Machine-learning estimates, not calculations

Pnma CaZrO3(010) on Fm-3m LiCl(100)
functional: surrogate r2SCAN+rVV10
ideal work of separation: 0.72 J/m²

Fm-3m SrF2(110) on R-3m KErS2(10-14)
functional: surrogate r2SCAN+rVV10
ideal work of separation: 0.75 J/m²

HfW2 (100)/V (100) interface
functional: surrogate r2SCAN+rVV10
ideal work of separation: 5.09 J/m²

Tm (10-10)/WS2 (0001) interface
functional: surrogate r2SCAN+rVV10
remark: this method failed a lab check: work of separation
ideal work of separation: 1.7 J/m²

I4/mmm In(101) on Pnma LaScO3(001)
functional: surrogate r2SCAN+rVV10
remark: this method failed a lab check: work of separation
ideal work of separation: 0.8 J/m²

Fm-3m Pd(111) on P63mc CdBr2(0001) [4H polytype]
functional: surrogate r2SCAN+rVV10
remark: this method failed a lab check: work of separation
ideal work of separation: 0.5 J/m²

Os (0001)/Pt (100) interface
functional: surrogate r2SCAN+rVV10
ideal work of separation: 5.21 J/m²

I4/mcm Mo2B(001) on P63mc MgTe(11-20)
functional: surrogate r2SCAN+rVV10
remark: this method failed a lab check: work of separation
ideal work of separation: 1.71 J/m²

Pnnm Pd2B(101) on Pm-3m TbHg(110)
functional: surrogate r2SCAN+rVV10
ideal work of separation: 2.95 J/m²

Bi (0001) on top of Y-ended YB2 (11−21) (aluminium diboride structure)
functional: surrogate r2SCAN+rVV10
remark: this method has passed no lab check, and failed one on pairs that react
ideal work of separation: 1.29 J/m²

Mo3Te4 (10-11)/monoclinic BiVO4 (010) interface
functional: surrogate r2SCAN+rVV10
remark: this method failed a lab check: work of separation
ideal work of separation: 0.6 J/m²

ZrSi2 (021)/Cu3TaSe4 (110) interface
functional: surrogate r2SCAN+rVV10
remark: this method failed a lab check: work of separation
ideal work of separation: 1.06 J/m²

Zn (0001)/BaO (100) interface
functional: surrogate r2SCAN+rVV10
remark: this method failed a lab check: work of separation
ideal work of separation: 0.77 J/m²

TiN (100)/TiSi2 (111) (Fddd) interface
functional: surrogate r2SCAN+rVV10
ideal work of separation: 1.22 J/m²

Pm-3m Cu3Au(111) on P63/mmc Ti(0001)
functional: surrogate r2SCAN+rVV10
ideal work of separation: 4.01 J/m²

Pd2Ge (10-10)/CuGaSe2 (110) interface
functional: surrogate r2SCAN+rVV10
remark: this method failed a lab check: work of separation
ideal work of separation: 1.29 J/m²

ThS2 (100)/PbS (110) interface
functional: surrogate r2SCAN+rVV10
ideal work of separation: 0.41 J/m²

P4/mmm CuAu(101) on P63/mmc Os(10-11)
functional: surrogate r2SCAN+rVV10
ideal work of separation: 4.22 J/m²

Ge2As2Te5 (0001)/InSe (0001) (P63/mmc) interface
functional: surrogate r2SCAN+rVV10
ideal work of separation: 0.28 J/m²

VN (100)/Zr5Al3C (10-10) interface
functional: surrogate r2SCAN+rVV10
ideal work of separation: 2.56 J/m²

Ca (001) on top of MoSi2 (101) (molybdenum disilicide structure)
functional: surrogate r2SCAN+rVV10
remark: this method has passed no lab check, and failed one on pairs that react
ideal work of separation: 2.23 J/m²

LaRu2 (100)/ThSe (100) interface
functional: surrogate r2SCAN+rVV10
ideal work of separation: 2.23 J/m²

Pnma Ir2Si(001) on P-3m1 Ni2In3(0001)
functional: surrogate r2SCAN+rVV10
ideal work of separation: 3.1 J/m²

MgB2 (10-11)/Mo3B2 (110) interface
functional: surrogate r2SCAN+rVV10
ideal work of separation: 5.01 J/m²

Ag2BaGeS4 (001)/Lu2Ti2O7 (100) interface
functional: surrogate r2SCAN+rVV10
ideal work of separation: 1.18 J/m²

NbAu2 (11-20)/ZrB12 (100) interface
functional: surrogate r2SCAN+rVV10
ideal work of separation: 3.61 J/m²

YAg (111)/SrSb2O6 (11-20) interface
functional: surrogate r2SCAN+rVV10
remark: this method failed a lab check: work of separation
ideal work of separation: 4.06 J/m²

P63/mmc Ti3AlC2(0001) on P4/mmm NbIr(101)
functional: surrogate r2SCAN+rVV10
ideal work of separation: 4.59 J/m²

Sr (001) on top of Li2SiO3 (100) (lithium metasilicate structure)
functional: surrogate r2SCAN+rVV10
remark: this method failed a lab check: a work of adhesion's change between two substrates
ideal work of separation: 0.34 J/m²

Fm-3m ScS(100) on P63/mmc ZrNi3(10-10)
functional: surrogate r2SCAN+rVV10
ideal work of separation: 2.28 J/m²

Fm-3m TaN(100) on F-43m LiZnN(100)
functional: surrogate r2SCAN+rVV10
remark: this method failed a lab check: work of separation
ideal work of separation: 2.05 J/m²

Pt3Ge (112)/HgCdTe2 (100) [zincblende (110)] interface
functional: surrogate r2SCAN+rVV10
remark: this method failed a lab check: work of separation
ideal work of separation: 1.45 J/m²